Estimated by a model fitted to DFT

{"formula": "NbN (101̄0) [P6̄m2]/TaSb₂ (201̄) [C2/m] interface", "xc": "ML-r2SCAN+rVV10", "work of separation [J/m²]": 1.07}
{"formula": "P63/mmc MoTe2(0001) on I41/a ZrGeO4(112)", "xc": "ML-r2SCAN+rVV10", "work of separation [J/m²]": 0.48}
{"formula": "ThNi₂ (0001) [P6/mmm]/CuAl₂ (110) [I4/mcm] interface", "xc": "ML-r2SCAN+rVV10", "work of separation [J/m²]": 4.16}
{"formula": "TiGa₃ (101) [I4/mmm]/MnSb (101̄0) [P6₃/mmc] interface", "xc": "ML-r2SCAN+rVV10", "work of separation [J/m²]": 1.94}
{"formula": "Ag (001)/anti-rutile-type Ti₂N (111)", "xc": "ML-r2SCAN+rVV10", "remark": "this method has passed no lab check, and failed one on pairs that react", "work of separation [J/m²]": 2.27}
{"formula": "W₂C (010) [Pbcn]/W (110) [Pm3̄n] interface", "xc": "ML-r2SCAN+rVV10", "work of separation [J/m²]": 5.87}
{"formula": "Fm-3m HfO2(110) on Pnma ScAlO3(001)", "xc": "ML-r2SCAN+rVV10", "work of separation [J/m²]": 2.29}
{"formula": "Co (100) [Fm3̄m]/TiGa₃ (101) [I4/mmm] interface", "xc": "ML-r2SCAN+rVV10", "work of separation [J/m²]": 3.78}
{"formula": "Zr₃Si (100) [P4₂/n]/LaRh₂ (100) [Fd3̄m] interface", "xc": "ML-r2SCAN+rVV10", "work of separation [J/m²]": 3.91}
{"formula": "TbZn (100) [Pm3̄m]/WSi₂ (001) [I4/mmm] interface", "xc": "ML-r2SCAN+rVV10", "work of separation [J/m²]": 3.45}
{"formula": "TiSi₂ (001) [Fddd]/MgB₂ (0001) [P6/mmm] interface", "xc": "ML-r2SCAN+rVV10", "work of separation [J/m²]": 4.43}
{"formula": "Ir (111)/CrB-type TaB (101)", "xc": "ML-r2SCAN+rVV10", "remark": "this method has passed no lab check, and failed one on pairs that react", "work of separation [J/m²]": 5.15}
{"formula": "Y₂BiO₂ (103) [I4/mmm]/W₂B (101) [I4/mcm] interface", "xc": "ML-r2SCAN+rVV10", "work of separation [J/m²]": 2.28}
{"formula": "BaPbO₃ (110) [Imma]/CsBr (110) [Pm3̄m] interface", "xc": "ML-r2SCAN+rVV10", "work of separation [J/m²]": 0.53}
{"formula": "Ge (111) [Fd3̄m]/Cs₂PtCl₆ (111) [Fm3̄m] interface", "xc": "ML-r2SCAN+rVV10", "work of separation [J/m²]": 0.46}
{"formula": "I4/m Nb4N5(100) on Fm-3m CaO(100)", "xc": "ML-r2SCAN+rVV10", "remark": "this method failed a lab check: work of separation", "work of separation [J/m²]": 1.12}
{"formula": "W(110) on TaN(10−11) (ε-TaN structure)", "xc": "ML-r2SCAN+rVV10", "remark": "this method has passed no lab check, and failed one on pairs that react", "work of separation [J/m²]": 4.29}
{"formula": "P4/mmm NbRu(110) on P-31c Ti3O(0001)", "xc": "ML-r2SCAN+rVV10", "work of separation [J/m²]": 4.88}
{"formula": "Cu (111) [Fm3̄m]/YB₁₂ (111) [Fm3̄m] interface", "xc": "ML-r2SCAN+rVV10", "work of separation [J/m²]": 4.15}
{"formula": "R-3c Ni3C(01-12) on Pnnm FeAs2(010)", "xc": "ML-r2SCAN+rVV10", "remark": "this method failed a lab check: work of separation", "work of separation [J/m²]": 2.86}
{"formula": "SrZrO₃ (100) [Pm3̄m]/Ba₂CaWO₆ (110) [I4/m] interface", "xc": "ML-r2SCAN+rVV10", "work of separation [J/m²]": 2.68}
{"formula": "ErMg (111) [Pm3̄m]/MgAu (110) [Pm3̄m] interface", "xc": "ML-r2SCAN+rVV10", "work of separation [J/m²]": 2.16}
{"formula": "Ho (101̄0) [P6₃/mmc]/CoGe₂ (110) [Cmce] interface", "xc": "ML-r2SCAN+rVV10", "work of separation [J/m²]": 3.7}
{"formula": "TaN (101̄1) [P6̄2m]/CuBSe₂ (101) [I4̄2d] interface", "xc": "ML-r2SCAN+rVV10", "remark": "this method failed a lab check: work of separation", "work of separation [J/m²]": 2.21}